Properties predicted by machine learning for known or invented materials:

According to ML-r2SCAN+rVV10, the HfSi$_{2}$ (101)/TiAl (101) interface (remark: this method failed a lab check) has a W$_{sep}$ of 3.2 J m⁻².

At the ML-r2SCAN+rVV10 level, Ir(001) on TaN-ended Ta2N(10−11) (ε-Fe2N structure) (remark: this method failed a lab check) shows a W$_{sep}$ of 4.4 J m⁻².

According to ML-r2SCAN+rVV10, the B-terminated TaB$_{2}$ (0001)/Ag (111) interface (remark: this method failed a lab check) has a W$_{sep}$ of 2.2 J m⁻².

According to ML-r2SCAN+rVV10, the V$_{2}$C (111)/Pd (001) interface (remark: this method failed a lab check) has a W$_{sep}$ of 4.2 J m⁻².

According to ML-r2SCAN+rVV10, the VB (101)/AgMg (110) interface (remark: this method failed a lab check) has a W$_{sep}$ of 2.5 J m⁻².

At the ML-r2SCAN+rVV10 level, the Mo$_{5}$Si$_{3}$ (101)/Nb (110) interface (remark: this method failed a lab check) shows a W$_{sep}$ of 4.6 J m⁻².

At the ML-r2SCAN+rVV10 level, Li(110) on B-ended AlB2(0001) (aluminium diboride structure) (remark: this method failed a lab check) shows a W$_{sep}$ of 3.1 J m⁻².

According to ML-r2SCAN+rVV10, the NiSi (111)/Ni (111) interface (remark: this method failed a lab check) has a W$_{sep}$ of 3.9 J m⁻².

At the ML-r2SCAN+rVV10 level, the N-terminated MoN (11$\bar{2}$0)/Ir (001) interface (remark: this method failed a lab check) shows a W$_{sep}$ of 3.1 J m⁻².

At the ML-r2SCAN+rVV10 level, the La-terminated La$_{2}$SiO$_{5}$ (010)/Al$_{3}$Sc (111) interface (remark: this method failed a lab check) shows a W$_{sep}$ of 1.0 J m⁻².

According to ML-r2SCAN+rVV10, Sb(0001) on BaO-ended BaSnO3(001) (cubic perovskite structure) (remark: this method failed a lab check) has a W$_{sep}$ of 0.3 J m⁻².

At the ML-r2SCAN+rVV10 level, the quartz-structured SiO$_{2}$ (0001)/Os (0001) interface (remark: this method failed a lab check) shows a W$_{sep}$ of 0.3 J m⁻².